Estimates, from a fitted model

For each compound: ML-estimated highest phonon frequency [meV]; ML-estimated melting temperature T_m [K]; ML-estimated thermal conductivity [W/m·K]; ML-estimated bulk modulus [GPa]
NiTiF6 | 82.4, 1014, 3.07, 19.6
Cs2Se | 12.7, 919, 0.78, 13.8
Bi9Cd4Yb9 | 18.8, 1214, 1.09, 46.3
Y6Ti7C3 | 59.9, 1702, 6.4, 84
Rb0.3Cs0.7Tl0.9Cl3 | 36.2, 625, 0.434, 15.6
NbLi4CsC7O17 | 207, 787, 1.98, 26.5
LiCo2ReO6 [Fm-3m] | 101, 1337, 3.34, 128
Pb0.84SeSi0.16 | 22.0, 1110, 0.71, 40.9
Ge0.2Si1.8Te | 63.6, 1042, 4.14, 29.2
CoTa1.29Nb0.71O6 | 110, 1913, 2.23, 189
Cd2SiGeP4 | 58.4, 1202, 8.3, 83
Cs2HMn(CN)6 | 332, 658, 1.65, 20.5
Ag2N3I | 169, 591, 0.66, 26.5
SnCd3ZnYP5 | 41.8, 1226, 1.61, 65
VKSb2Se6 | 38.5, 853, 0.60, 20.8
ErGe0.501Al1.169 | 41.6, 1702, 15.0, 86
Rb11Al3SnF24 | 75.6, 1107, 0.87, 33.7
CuS2N3 | 167, 467, 4.36, 17.7
AgMg3O4 | 68.0, 1942, 12.1, 147
V2H4O7 | 332, 561, 2.50, 32.3
FeGd2BaO5 | 87.4, 2080, 1.69, 120
CrCo2Ba3O9 | 97.6, 1547, 1.64, 91
GeRuO4 | 100.0, 1458, 12.3, 239
Co2HgS4 [Fd-3m, No. 227] | 49.3, 1282, 3.02, 102
Bi2GdSe4Br | 23.0, 1196, 0.57, 40.2
BaTi2Cu4 [Fd-3m] | 33.0, 1076, 8.4, 71
SrGeMoO6 | 108, 1518, 3.71, 92
AgCa2IO6 | 86.6, 1430, 1.53, 107
Dy2KBr7 | 25.2, 913, 0.64, 15.7
Sr2CoTeMoO8 | 108, 1332, 1.18, 73
RuNa2S3 | 48.3, 938, 2.05, 41.9
Y2InN3 | 70.1, 1962, 4.99, 147